Output of a DFT surrogate for materials that may not exist

compound	space group	theory	result
AlO₄SiTl	P6₃, No. 173	ML-r2SCAN	elastic constant (C12) 43 GPa
Pd3Au3RaGe2	P-62m	ML-r2SCAN	least unscreened plasma energy over polarisations 3.27 eV